| compound | symmetry | theory | remark | result |
|---|---|---|---|---|
| Al0.1875Ga0.8125N/Mg0.25Cd0.0625Zn0.6875O, pseudomorphic on GaN(0001) | - | ML-HSE06 with spin–orbit coupling | this method failed a lab check | electron barrier from the first layer into the second -0.45 eV |
| Mg5Ni3O8 | #1 | ML-r2SCAN, quasi-harmonic to first order | - | mean linear thermal expansion at 300 K by r2SCAN 10.0 10⁻⁶/K |